Neural-network predictions for materials that may not exist (not first-principles results)

We ran ML-HSE06 on SnIn14MgO24 (#2) and found that its predicted band gap is 2.72 eV.
We ran ML-r²SCAN+rVV10 on Sn0.42Ge0.31In0.27Ox glass (remark: a learned potential made the glass) and found that its ρ is 6.02 g cm⁻³.
We ran ML-r²SCAN on Sn2Ag2NiP2 (#65) and found that its formation energy per atom is -0.05 eV atom⁻¹.
When Cd4Ag7NaSi4S16 (#1) is calculated with ML-r²SCANh, the formation energy per atom is -0.66 eV atom⁻¹.